Source of all values: a machine-learned model estimating the named method's output, not calculations or measurements. Some random noise has been added.

Estimated r2SCAN puts the segregation energy for the Ni_i defect at the interface between Zn and Si(110) (remark: an idealized interface) at -1.5 eV.
Going by estimated r2SCAN, the work of separation (relaxed, with the impurity staying on whichever surface gives the lower energy) for a film of Sb(0001) on monazite-type LaPO4(010) with 6.2e14 atoms/cm² of Al at the interface (remark: not checked against measurements) should be about 0.2 J/m2.
If estimated HSE06 is used for the complex formed when a single Mn interstitial joins the vacancy-centred In2V cluster in germanium, the resulting trapping energy (energy released when the neutral cluster binds one more neutral interstitial) is about 1.9 eV.
The short answer is that the estimated r2SCAN dopant segregation energy (best interface site relative to the semiconductor interior, negative if the interface is preferred) for one C atom in an interstitial position placed at the MoAl5 (relaxed from COD 1522874)-on-Si(111) interface (remark: an idealized interface) is about -3.95 eV.
Applied to C on a host lattice site at the Si(001) face beneath a layer of amorphous Ga0.9Al0.1O1.5 (remark: an idealized interface; a learned potential made the glass), estimated r2SCAN gives the solute segregation energy (energy with the dopant at its preferred interface site less that with it in the semiconductor) as about -1.3 eV.
If you need the relaxed interfacial work of separation for the Pb(001)/C40-type TaSi2(10-11) boundary decorated with 6.3 atoms of N per square nanometre (remark: this method has passed no lab check, and failed one on pairs that react), estimated r2SCAN+rVV10 gives about 1.13 J/m².
For the Nb interstitial and Li at an interstitial site in adjacent positions in the Si (Fd-3m) lattice, we find the estimated HSE06 neutral-state binding energy to be 1.3 eV.
Applied to the first-neighbour pair formed by the Mn_i defect and Zn occupying one Ge site in germanium, estimated HSE06 gives the neutral-pair binding energy as about 1.6 eV.
Method: estimated HSE06; property: pair binding energy (energy of the isolated neutral defects minus that of the neutral pair); structure: the nearest-neighbour configuration of interstitial Mo and Pt at an interstitial site in germanium; value: about 0.9 eV.
Note on Fe at an interstitial site at the interface of Hf2Si on SiGe(001) (remark: an idealized interface): segregation energy (minimum dopant energy over interface sites minus its energy within the semiconductor) with estimated r2SCAN is -2.22 eV.
Note that the estimated HSE06 binding energy (drop in energy from two distant neutral defects to one neutral pair) for Si with the Mn_Si substitutional defect sitting right next to the Ti interstitial is about 2.57 eV.
